* C14H12CoV4O2 [C2/c]: ML-r2SCAN+rVV10 average sound speed v_avg 3.3 km s⁻¹
* Ba2MnCo4IrPd6 [P6_3/mmc]: ML-r2SCAN cohesive energy E_c including the spin-orbit interaction 4.2 eV atom⁻¹
* TbPdAuSb2 [P4/nmm]: ML-r2SCAN+rVV10 average sound speed v_avg 1.5 km s⁻¹
* MgB4O6F2 [P-1]: ML-HSE06 high-frequency polarizability α_∞ 10 Å³ per formula unit
* CsRbSn2As2 [P3m1], absolute temperature 300 K: ML-r2SCAN+rVV10 wave-like tunneling share of κ_L in percent 3
* Lu12MnNb3O28 [C2]: ML-r2SCAN maximum local moment m_max 2.3 μB
* Zr8Ta2Mn3Ga [Pmmm]: ML-r2SCAN average imaginary part of the interband relative permittivity (800–2500 nm) 50
* YZr4S8 [R-3m]: ML-r2SCAN N(E_F) 0.34 per eV per atom
* BaCu(CO3)F2 [P6_3/m]: ML-r2SCAN+U volume 12 Å3/atom
* HfTa3Ni2 [Amm2]: ML-r2SCAN average imaginary part of the interband relative permittivity (800–2500 nm) 56
* I4/mmm In(101) on Ibam SiS2(110): ML-r2SCAN+rVV10 minimum distance across the interface d_min 3.3 Å
* In0.4375Al0.1875Ga0.375As0.625P0.375/In0.125Al0.875As (substrate: InP(001)): ML-HSE06 + spin-orbit coupling estimated bandgap of In0.4375Al0.1875Ga0.375As0.625P0.375 1.2 eV
* LaY2Sc3S9 [P21/m]: ML-r2SCAN strongest IR peak position 230 cm⁻¹
* Rb2Zn3SnAs4 [C222]: ML-r2SCAN + spin-orbit coupling conduction-band spin splitting Δ_c 0 meV
* Mg2InCr3S8 [R-3m], absolute temperature 300 K: ML-r2SCAN median τ_ph (heat carriers) 44 ps
* Rb2RaNp2O7 [I4/mmm]: ML-r2SCAN hole effective mass in the ab plane 2.5 m_0
* YCuSc4Se8 [R3m]: ML-r2SCAN shifted to the HSE06 gap long-wavelength refractive-index anisotropy 0.022
* Y2Si [Pnma]: ML-r2SCAN absorptive part of the interband relative permittivity at 0.75 eV 26
* La3Ni4Pd2 [C2/m]: ML-r2SCAN real part of the dielectric function at 633 nm 0
* TlNaO(SeO4) [C2/c]: ML-r2SCAN shifted to the HSE06 gap index of refraction for c-polarized light (589 nm) 1.9
* Ba6La4Zn20In5Pd15 [P-43m]: ML-r2SCAN elastic stiffness C44 22 GPa
* cubic Rb2MnF6: ML-r2SCAN+U highest LO phonon frequency at Γ 663 cm⁻¹
* Ta6Al2Co3Cu2Ag4Ir [P-6m2]: ML-r2SCAN ratio of absorption cross-section to particle volume for a small sphere suspended in water at wavelengths of 700 to 1350 nm 4.2 μm²/μm³
* Ba2Zr3Co3Si6Ir3 [I-4m2]: ML-r2SCAN volume 18 Å3/atom
* V4BiS2 [Cmcm]: ML-r2SCAN reflectivity at 650 nm 51 %
* YSc4Ga5 [P4/mmm], neutral Ga vacancy defect (Vac_Ga), Ga-rich conditions: ML-r2SCAN unrelaxed formation energy E_f 1.2 eV
* Mg5Au2 [C2/c]: ML-r2SCAN negative ratio of transverse to axial strain 0.32
* Na3YbV2O8 [Pm]: ML-r2SCAN formation energy with SOC -2.7 eV atom⁻¹
* Sr3NiLa3Ge2 [P-62m]: ML-r2SCAN smallest principal plasma frequency 1.1 eV
* Rb2SeS4 [C2/m]: ML-r2SCAN+rVV10 estimated minimum direct band gap 1.7 eV
* Y6Ag3Ge6W6C4 [P6_3/mmc]: ML-r2SCAN Fermi-surface rms average of v_F 2.8 ×10⁵ m/s
* MnNb5Si [P4/mmm]: ML-r2SCAN maximum local moment m_max 3.0 μB